Neural-network predictions for possibly hypothetical materials (not calculations).

ML-r2SCAN+rVV10 run on Rb2SnI2Cl2 in I4/mmm finished: electron band mass = 0.33 m_0
ML-r2SCAN+rVV10 run on RbNa₂AsS₄ in P3₁ finished: electron band mass = 0.94 m_0
ML-r2SCAN run on RbLaZnTe₃ in C2/m finished: electron band mass = 0.53 m_0
ML-r2SCAN+rVV10 run on Rb₂ZnAsH in P2₁/m finished: electron band mass = 0.38 m_0
ML-r2SCAN+rVV10 run on C₆H₆BNO₄ in P2₁/c finished: electron band mass = 5.4 m_0
ML-r2SCAN+rVV10 run on Y₂GeBr₂ in P2₁3 finished: electron band mass = 0.57 m_0
ML-r2SCAN+rVV10 run on C12H8CoN4 in C2/c finished: electron band mass = 10.0 m_0
ML-r2SCAN run on CaMnSi₃B₁₄ in Imma finished: electron band mass = 0.72 m_0